Estimated by a model fitted to DFT

Within ML-predicted r²SCAN+rVV10, the Cr (110)–Li2O (111) interface (remark: this method failed a lab check: a work of adhesion's change between two substrates) is found to have a reversible work per unit area to separate the interface into two free surfaces of 0.61 J/m². trigonal CaSb2O6 (11-20) deposited on orthorhombic BeSiN2 (010) was studied in ML-predicted r²SCAN+rVV10, where its work per unit area to separate the interface into two free surfaces equals 3.18 J/m².